According to ML-r2SCAN meta-GGA, tetragonal Nb4CN4 (I4/m) has a shear elastic modulus of 163 GPa.